Na6RhF12 (R-3) / ML-r2SCAN (remark: without LO-TO splitting) / highest-frequency Γ mode without LO–TO splitting: 588 1/cm
MgPb₂O₄·3H₂O (P-1) / ML-r2SCAN+rVV10 (remark: without LO-TO splitting) / highest-frequency Γ mode without LO–TO splitting: 3775 1/cm
ZrMoO₅ (I4/mmm) / ML-r2SCAN (remark: without LO-TO splitting) / highest-frequency Γ mode without LO–TO splitting: 1001 1/cm
ScIrSbO6 (P42nm) / ML-r2SCAN (remark: without LO-TO splitting) / highest-frequency Γ mode without LO–TO splitting: 771 1/cm
tetrafluorophosphorane (Fmm2) / ML-r2SCAN+rVV10 (remark: without LO-TO splitting) / highest-frequency Γ mode without LO–TO splitting: 2132 1/cm
Ra₅V₃O₁₂F (P6₃/m) / ML-r2SCAN (remark: without LO-TO splitting) / highest-frequency Γ mode without LO–TO splitting: 886 1/cm
Ca3GeO (Pnma) / ML-r2SCAN+rVV10 (remark: without LO-TO splitting) / highest-frequency Γ mode without LO–TO splitting: 430 1/cm
C₁₁H₁₄Cl₂O (P2₁) / ML-r2SCAN+rVV10 (remark: without LO-TO splitting) / highest-frequency Γ mode without LO–TO splitting: 3183 1/cm
Li3AlH6 (P21/c) / ML-r2SCAN (remark: without LO-TO splitting) / highest-frequency Γ mode without LO–TO splitting: 1655 1/cm
AgFeMo2O8 (C2/c) / ML-r2SCAN+U (remark: without LO-TO splitting) / highest-frequency Γ mode without LO–TO splitting: 956 1/cm
NaCrP₂S₆ (P2₁/c) / ML-r2SCAN (remark: without LO-TO splitting) / highest-frequency Γ mode without LO–TO splitting: 631 1/cm
Ra₄Ba₂Hf₅PbO₁₈ (C2/m) / ML-r2SCAN (remark: without LO-TO splitting) / highest-frequency Γ mode without LO–TO splitting: 774 1/cm
Cs6MgZn3Cd2P6 (P21/c) / ML-r2SCAN+rVV10 (remark: without LO-TO splitting) / highest-frequency Γ mode without LO–TO splitting: 373 1/cm
KI₂ (P2₁/c) / ML-r2SCAN+rVV10 (remark: without LO-TO splitting) / highest-frequency Γ mode without LO–TO splitting: 146 1/cm
Cs₂Mn(SO₄)₂ (P2₁/c) / ML-r2SCAN+U (remark: without LO-TO splitting) / highest-frequency Γ mode without LO–TO splitting: 1200 1/cm
Gd₃ScO₆ (P2₁/c) / ML-r2SCAN (remark: without LO-TO splitting) / highest-frequency Γ mode without LO–TO splitting: 635 1/cm
KBaO₃·2H₂O (P2₁2₁2₁) / ML-r2SCAN (remark: without LO-TO splitting) / highest-frequency Γ mode without LO–TO splitting: 3775 1/cm
Rb₄Ga₂GeTe₁₁ (P-4m2) / ML-r2SCAN+rVV10 (remark: without LO-TO splitting) / highest-frequency Γ mode without LO–TO splitting: 240 1/cm
TlOs2RuO8 (P63/mcm) / ML-r2SCAN (remark: without LO-TO splitting) / highest-frequency Γ mode without LO–TO splitting: 750 1/cm
KLi₂As (Pmmn) / ML-r2SCAN+rVV10 (remark: without LO-TO splitting) / highest-frequency Γ mode without LO–TO splitting: 462 1/cm
Sr2Hf3S8 (C2/m) / ML-r2SCAN+rVV10 (remark: without LO-TO splitting) / highest-frequency Γ mode without LO–TO splitting: 354 1/cm
CoTeO₄F (C2/m) / ML-r2SCAN (remark: without LO-TO splitting) / highest-frequency Γ mode without LO–TO splitting: 867 1/cm
Cd₂AuGaS₄ (I-42m) / ML-r2SCAN+rVV10 (remark: without LO-TO splitting) / highest-frequency Γ mode without LO–TO splitting: 348 1/cm
Rb₂CaSiO₄ (Pca2₁) / ML-r2SCAN (remark: without LO-TO splitting) / highest-frequency Γ mode without LO–TO splitting: 952 1/cm